Learned estimates of DFT results for real and hypothetical materials

crystal & symmetry & functional & elastic modulus c12 [GPa] \\
\hline
Ga₄Bi₄Sb₇P & R3m, #160 & ML-r2SCAN & 29 \\
K₂CoWO₂(AsO₄)₂ & P4₁2₁2, #92 & ML-r2SCAN+U & 49 \\
Mg₂Zr₃Al₃IrPt₁₃ & P3m1, #156 & ML-r2SCAN & 149 \\
CuLa3S8 & R-3 & ML-r2SCAN & 52 \\